Formula & Symmetry & Theory & Resistivity ρ at 300 K [μΩ-cm] \\
\hline
La₁₄Tb₃Tl₅Ir₆ & P6₃mc & ML-r2SCAN & 291 \\
ZnHf₂S₄ & P4̄m2 & ML-r2SCAN & 59 \\
Mo₈C₂Nb₃ & C2/m & ML-r2SCAN & 24.9 \\
skutterudite-type NiSb₃ & - & ML-r2SCAN & 33.7 \\
CdNiPdPt₅ & Pmm2 & ML-PBEsol & 18.5 \\
ZnZr₄N₅ & C2/m & ML-r2SCAN & 56 \\
CaAuGa & Imm2 & ML-PBEsol & 26.4 \\
Hf₅Pb₂C₃ & R3m & ML-r2SCAN & 16.3 \\